These calculated values have been blurred a little, so none is exact

crystal, case, method, remark, ε(0/-2) − E_V [eV]
m-HfO2, Al on Hf's site next to interstitial F, approximate HSE06, Al_Hf–F_i(0) can rearrange into a lower defect; Al_Hf–F_i can rearrange into a lower defect, 2.26